Estimates, from a fitted model

# ML-estimated electrical resistivity [μΩ·cm]; ML-estimated enthalpy of formation from the elements [eV/atom]; ML-estimated melting point T_m [kelvin]; ML-estimated elastic modulus [gigapascals]; ML-estimated average volume per atom [Å³ per atom]
TmCoC2 (Amm2), 76 -0.45 1952 248 11.62
Si12Au, 49.0 -0.01 1126 132 17.92
Au1 S1 Zr2 (P6₃/mmc), 77 -1.11 1900 140 18.93
Ag1 Cu5 K1 Se4, 225 -0.37 1074 43.5 19.69
Au1 Pd1 Sn1, 27.0 -0.39 1010 91 17.82
Ir2 Pb1 Yb1, 34.7 -0.42 1840 123 18.48
Co2 O1 V4, 133 -0.73 1731 224 11.62
Cu₀.₀₄Pd₀.₅Pt₀.₅Te₂, 58 -0.29 1173 77 24.1
Ba2Sc2B7, 59 -0.54 2231 206 14.43
Ga₀.₇Al₀.₃Re₂, 43.1 -0.15 2172 302 14.47
Pt8 Sn3 Yb3, 81 -0.89 1728 134 18.34
Al9 Eu1 Fe2, 95 -0.32 1409 145 17.01